Neither calculated nor measured, every value below is a machine-learned model's estimate of what the named method would find. Some random noise has been added.

Going by ML-estimated r2SCAN+rVV10, the work of separation after relaxation for a film of Pb(111) on B-ended aluminium diboride-type VB2(0001) with Cr at a dose of 2.9e14 cm^-2 at the interface (remark: this method has passed no lab check, and failed one on pairs that react) should be 2.05 J/m2.
With ML-estimated r2SCAN+rVV10, the work of separation (relaxed separated slabs minus the joined interface, per unit area, with the impurity on its preferred side) for WC-ended ζ-Fe2N-type W2C(110) coated with Ti(0001), with 8.8 atoms/nm² of S at the boundary (remark: this method has passed no lab check, and failed one on pairs that react) is 3.1 J/m2.
Checked the ML-estimated r2SCAN impurity-modified work of separation for the W(110)/andalusite-type Al2SiO5(001) boundary decorated with 9.8 atoms of S per square nanometre (remark: not checked against measurements) and got about 0.3 J/m².
The value we adopt for the ML-estimated r2SCAN+rVV10 work of adhesion (energy per area to part the interface into relaxed surfaces, leaving the impurity where the energy is lower) of the Sn(100)/niobium monoxide-type NbO(110) boundary decorated with 1.2e15 atoms/cm² of Cl (remark: this method has passed no lab check, and failed one on pairs that react) is 0.6 J/m².
The relaxed separation work (lower of the values for leaving the impurity on the film or on the substrate) for Sn(100) on HfO2(001) (baddeleyite structure) with 11.4 F atoms per square nanometre between them (remark: not checked against measurements), according to ML-estimated r2SCAN, is 1.43 J/m².
The ML-estimated r2SCAN+rVV10 prediction for the work of separation (relaxed separated slabs minus the joined interface, per unit area, with the impurity on its preferred side) of Ni(111) on PtCoO2(01-12) (delafossite structure) with Al at an areal density of 11.6 nm^-2 where the two meet (remark: this method has passed no lab check, and failed one on pairs that react) is 3.65 J/m².
Going by ML-estimated r2SCAN, the relaxed separation energy per unit area for Tl(0001) deposited over F at 13.0 atoms per nm² on V-ended aluminium diboride-type VB2(0001) (remark: not checked against measurements) should be 0.2 J/m².
ML-estimated r2SCAN predicts the work of separation (relaxed separated slabs minus the joined interface, per unit area, with the impurity on its preferred side) for Ag(111) on NiGe(111) (MnP structure) with Mg at 13.5 atoms per nm² trapped beneath the film (remark: not checked against measurements) to be about 1.7 J/m2.
Entry for the Pt(111)-on-ZrO2(001) (tetragonal zirconia structure) interface carrying 9.0 B atoms per square nanometre (remark: not checked against measurements): ML-estimated r2SCAN impurity-modified work of separation = 1.6 J/m².
When Cd(0001) in contact with B-ended aluminium diboride-type ScB2(11-21) across an interface containing 13.1 N atoms per square nanometre (remark: not checked against measurements) is treated with ML-estimated r2SCAN, the work of separation (relaxed separated slabs minus the joined interface, per unit area, with the impurity on its preferred side) is 0.43 J/m2.
